Rough figures, taken from calculations and perturbed at random

1. 4H-SiC, Sb on the Si site paired with a Si vacancy in charge state -2, unpaired electrons: 1: approximate r2SCAN long-range migration barrier (at least along [1 2 0]) 3.04 eV
2. monoclinic HfO2, Ta in interstitial configuration in the +2 charge state, unpaired electrons: 1: approximate r2SCAN kinetic barrier to long-range diffusion (along [1 0 1]) 2.72 eV